Within ML-r2SCAN+rVV10, Ba$_{5}$Fe$_{6}$O$_{15}$ [P$\bar{3}$m1, #164] is found to have a shear modulus G of 68 GPa.
BaHf4Cu2Ni2P4 [I-4m2] was studied in ML-r²SCAN, where its shear modulus G equals 66 GPa.